Machine-learning estimates, not calculations

ML-hybrid DFT (HSE06) predicts that the Ag_Si–P_Si center in sinoite (Si₂N₂O) has a binding energy (energy released on pairing) for Ag_Si (q = -1) + P_Si (q = +1) → (Ag_Si-P_Si) (q = 0) of 1.35 eV. ML-hybrid DFT (HSE06) gives the Ag_Mg–Zr_Mg center in MgO a binding energy (energy released on pairing) for neutral pair from neutral constituents of 3.89 eV. estimated hybrid DFT (HSE06) gives the Y_Si–V_Hf center in hafnon (HfSiO₄) a binding energy (energy released on pairing) for p-type limit, E_F = E_v of 0.93 eV. ML-predicted hybrid DFT (HSE06) predicts that the Coᵢ–Nᵢ center in Si has a binding energy (energy released on pairing) for n-type limit, E_F = E_c of 1.51 eV. surrogate hybrid DFT (HSE06) gives the Cl_O–Kᵢ center in sapphire (Al₂O₃) a binding energy (energy released on pairing) for p-type limit, E_F = E_v of -0.18 eV. ML-hybrid DFT (HSE06) predicts that the Ga_Hf–P_O center in ordered Hf₀.₅Zr₀.₅O₂ [Pc] (an ordered alloy) has a binding energy (energy released on pairing) for Ga_Hf (q = -1) + P_O (q = +1) → (Ga_Hf-P_O) (q = 0) of 1.42 eV. ML-estimated hybrid DFT (HSE06) gives the I_N–Beᵢ center in AlN a binding energy (energy released on pairing) for neutral pair from neutral constituents of 0.67 eV. ML-hybrid DFT (HSE06) gives the Au_C–Ca_C center in 4H-SiC a binding energy (energy released on pairing) for neutral pair from neutral constituents of 1.75 eV. ML-hybrid DFT (HSE06) gives the Clᵢ–Cuᵢ center in CdTe a binding energy (energy released on pairing) for Clᵢ (q = +1) + Cuᵢ (q = +1) → (Clᵢ-Cuᵢ) (q = +2) of -0.11 eV. ML-hybrid DFT (HSE06) gives the Na_Si–Zr_Si center in alpha-quartz SiO₂ a binding energy (energy released on pairing) for neutral pair from neutral constituents of 1.18 eV. ML-predicted hybrid DFT (HSE06) predicts that the F_Ge–In_Ge center in Ge has a binding energy (energy released on pairing) for E_F = E_v + E_g/2 of 1.52 eV. ML-predicted hybrid DFT (HSE06) gives the Mo_Hf–Cᵢ center in monoclinic HfO₂ [P2₁/c] a binding energy (energy released on pairing) for Mo_Hf (q = +1) + Cᵢ (q = +1) → (Mo_Hf-Cᵢ) (q = +2) of 0.58 eV.